Y4AgAl (P4/mmm) | ML-DFT (r2SCAN) | shear modulus: 30.6 GPa
CaMg2Ga (Pnma), (100) face | ML-DFT (r2SCAN) | work function: 2.94 eV
Ti12Ga8N3 (R32), (11-23) face | an ML model of the study of adsorption in HSE06 (starting from r2SCAN's structures) | adsorption energy of OH by HSE06: -2.43 eV
GaP (P1), Si on Ga's site | ML-r2SCAN with HSE06 band edges (remark: further charges may be stable) | transition level above valence band (+1/0): 2.09 eV